{"formula": "orthorhombic Mg3HfO5(110) surface", "sg": "Pmma", "xc": "ML-r²SCAN", "ionization potential [eV]": 5.69}